# A fitted model's guesses (not calculations)

ML-r2SCAN with HSE06 band edges run on MgZrN2 (space group R-3m), Ga on Zr's site (remark: further charges may be stable) finished: trap level E_t − E_v (0/-1) = 0.08 eV
ML-r2SCAN meta-GGA run on Mn2Co3Bi4 (space group P42/m, #84) finished: estimated E_g = 0.00 eV
ML-r2SCAN+rVV10 with HSE06 band edges run on monolayer PtSe2 on Al(111) (remark: this method failed a lab check) finished: φ_Bn = 0.83 eV
ML-r2SCAN meta-GGA run on V2CuAl (space group P21/m), neutral V vacancy, V-rich finished: E_f = 2.02 eV
ML-HSE06, on the structure from r2SCAN+rVV10 run on ordered MgSe0.75S0.25 (space group R3m, #160) finished: ion-clamped dielectric constant from the HSE06 hybrid functional = 4.09
ML-GGA-PBEsol run on Fe7Al12 (space group I4/mmm), (114) surface finished: vacuum work function = 4.53 eV
ML-r2SCAN meta-GGA run on Cd2(BO3)F (210) (space group Pnma, #62) finished: ionization potential (IP) = 6.25 eV
ML-PBEsol+SOC run on Mg4ZrAg5 (space group P4/mmm, #123) finished: ρ(300 K) = 11.2 uOhm cm